A fitted model's guesses for known or invented materials (not calculations)

- tetragonal zinc germanium phosphide (ZnGeP2) in I-42d, Sn substituting for P: an ML model of the study of a defect (r²SCAN, against HSE06's band edges) (remark: further charges may be stable) defect formation energy (DFE) with EF at the center of the band gap, under defect-favoring growth conditions 1.57 eV
- tetragonal F2OSb4Sr8 in I4/mmm, interstitial N: an ML model of the study of a defect (r²SCAN+rVV10, against HSE06's band edges) (remark: further charges may be stable) defect formation energy (DFE) with EF at the center of the band gap, under defect-favoring growth conditions 1.58 eV
- rhombohedral La6O12W in R-3, native O interstitial, growth conditions giving the lowest defect formation energy: ML-r²SCAN with HSE06 band edges (remark: further charges may be stable) ΔHf (EF = E_VBM + Eg/2) 1.01 eV
- tetragonal Hg2S4SiZn in I-42m, P substituting for Si, growth conditions giving the lowest defect formation energy: ML-r²SCAN with HSE06 band edges (remark: further charges may be stable) ΔHf (EF = E_VBM + Eg/2) 0.61 eV